Estimates, from a fitted model

ML-estimated volume per atom [Å³]
K9BeSb3O13: 16.82
LiAlAg16Cl12O4F24: 17.09
Yb2InP5O17: 13.20
Ba2TbRuO6: 14.68
Ca2ClO: 18.72
Al2Au0.05Cu0.95: 14.98
Cs2.25K0.75As: 41.8
NaSi2H5W: 12.58
OsGa2.94As0.06: 17.73
Rb2HgB9Te9: 26.9
Sm5P12Ir19: 15.40
Fe0.92In0.08Bi2Se2Cl3O7: 17.78
Ba3TbGaS6 (space group R-3c): 26.1
K4PbAgO5: 18.58
NaH6SiC2OF3: 10.49
nickel(II) hexafluorosilicate: 11.08